A fitted model's guesses for known or invented materials:

| crystal | space group | theory | permittivity at 633 nm (ε1) |
|---|---|---|---|
| monoclinic Y2ScFe2 | C2/m | ML-r2SCAN | 1 |
| orthorhombic GdNi2Zn | Pmma | ML-r2SCAN | -6 |
| La6PRuIn2 | Fm-3m | ML-r2SCAN | -1 |
| hexagonal Y3Ru3Ge2Si | P-62m | ML-r2SCAN | 4 |
| tetragonal Pt5SnIn | P4/mmm | ML-r2SCAN | -6 |
| FePTe | Immm | ML-r2SCAN | 19 |
| orthorhombic Co5Ni9Ge10 | Cmc2_1 | ML-r2SCAN | 0 |
| triclinic BaSr3Nb4Sn12 | P1 | ML-r2SCAN | 6 |
| Na7Ti4Mn14SiB14 | I4/mmm | ML-r2SCAN | 5 |
| rhombohedral Sc2Au4PtAl | R-3m | ML-r2SCAN | -8 |
| tetragonal Ca4MgAs5 | P4/mmm | ML-r2SCAN | -1 |
| tetragonal Sb16IrPd3 | I4/m | ML-r2SCAN | -4 |